Surrogate-model predictions

Compound; Symmetry; System; Functional; Remark; Result
hexagonal lanthanum oxide; -; interstitial Be paired with a substitutional Sr impurity at the La site; ML-predicted HSE06 hybrid DFT; -; Eb (> 0 is attractive) for (Sr_La–Beᵢ)⁻ formed from Sr_La⁻ + Beᵢ⁰ 0.14 eV
bixbyite indium oxide; -; interstitial Co paired with a substitutional Ga impurity at the In site; ML-estimated HSE06 hybrid DFT; shallow levels aren't counted; E(2+/3+) - E_VBM 0.87 eV
zinc-blende Si₀.₅Ge₀.₅; -; substitutional P impurity at the Si site paired with a substitutional As impurity at the Ge site, ordered alloy; ML-predicted HSE06 hybrid DFT; -; Eb (> 0 is attractive) for (As_Ge–P_Si)²⁺ formed from As_Ge⁺ + P_Si⁺ -0.71 eV
zinc-blende ZnTe; -; Pt diffusing interstitially, neutral charge state; estimated r2SCAN meta-GGA; -; migration barrier 0.63 eV
4H-silicon carbide; -; substitutional S impurity at the Si site paired with a substitutional P impurity at the C site; ML-HSE06 hybrid DFT; shallow levels aren't counted; donor ionization energy (0/+) 0.09 eV
zinc-blende ZnS; -; diffusion of S-site Te via S vacancies, 2+ charge state; ML-r2SCAN meta-GGA; -; migration barrier 2.03 eV
hcp ruthenium; -; diffusion of Ru-site P via Ru vacancies; ML-estimated r2SCAN meta-GGA; -; migration barrier 1.76 eV
orthorhombic disilicon dinitride oxide; Cmc2₁, No. 36; interstitial Cr paired with a substitutional Ag impurity at the Si site; ML-predicted HSE06 hybrid DFT; shallow levels aren't counted; E(2−/−) - E_VBM 3.34 eV
rutile tin dioxide; -; substitutional La impurity at the Sn site paired with a substitutional F impurity at the O site; ML-HSE06 hybrid DFT; -; Eb (> 0 is attractive) for neutral pair from neutral constituents 3.02 eV
diamond cubic Si; Fd-3m; interstitial Li next to interstitial Li; ML-HSE06 hybrid DFT; shallow levels aren't counted; E_CBM - E(0/2+) 0.18 eV
wurtzite ZnO; P63mc; Be on Zn's site next to interstitial Cu; ML-predicted HSE06 hybrid DFT; -; Eb (> 0 is attractive) for (Be_Zn–Cuᵢ)²⁺ formed from Be_Zn⁰ + Cuᵢ²⁺ 0.52 eV
β-gallium oxide; C2/m, No. 12; interstitial N paired with a substitutional Be impurity at the Ga site; surrogate HSE06 hybrid DFT; -; Eb (> 0 is attractive) for (Be_Ga–Nᵢ)²⁻ formed from Be_Ga⁻ + Nᵢ⁻ -0.16 eV